Estimated by a model fitted to DFT

When B(112̄0) (R3̄m) on top of Ca₃SnO(100) (Pm3̄m) is calculated with estimated r2SCAN+rVV10, the work of separation is 1.25 J/m².
When TaO₂(110) (P4₂/mnm) on top of TiSi₂(010) (Cmcm) is calculated with estimated r2SCAN+rVV10, the work of separation is 2.25 J/m².
When LaPd₃(110) (Pm3̄m) on top of Ti₈C₅(011̄5) (R3̄m) is calculated with estimated r2SCAN+rVV10, the work of separation is 3.47 J/m².
When Pd(001) on C(001) (diamond structure) is calculated with estimated r2SCAN+rVV10 (remark: this method failed its lab check), the work of separation is 3.33 J/m².
When Pnma PtSi(100) on P63/mmc Mg(10-11) is calculated with estimated r2SCAN+rVV10, the work of separation is 2.46 J/m².
When MgS(100) (Fm3̄m) on top of CaZrO₃(010) (Pnma) is calculated with estimated r2SCAN+rVV10, the work of separation is 0.81 J/m².
When CuGaO₂(112̄0) (R3̄m) on top of Bi₂O₂Te(101) (I4/mmm) is calculated with estimated r2SCAN+rVV10, the work of separation is 0.83 J/m².
When Sc(0001) on Li₂CO₃(001) is calculated with estimated r2SCAN+rVV10 (remark: this method failed a lab check: a work of adhesion's change between two substrates), the work of separation is 0.59 J/m².
When VH₂(110) (Fm3̄m) on top of W(100) (Im3̄m) is calculated with estimated r2SCAN+rVV10, the work of separation is 4.41 J/m².
When RuIn₃(001) (P4₂/mnm) on top of C(100) (Fd3̄m) is calculated with estimated r2SCAN+rVV10, the work of separation is 1.76 J/m².
When Pt₆Si₅(001) (P2₁/m) on top of CuAu(110) (P4/mmm) is calculated with estimated r2SCAN+rVV10, the work of separation is 2.86 J/m².
We ran estimated r2SCAN+rVV10 on Ce(111) on LaInO₃(100) (remark: this method failed a lab check: a work of adhesion's change between two substrates) and found that its work of separation is 3.04 J/m².